| formula | space group | method | estimated band gap [eV] |
|---|---|---|---|
| MgCuAg6Pd24 | P4/mmm | ML-HSE06 hybrid DFT | 0.00 |
| MgLaF5 | C2/c, #15 | ML-HSE06 hybrid DFT | 9.37 |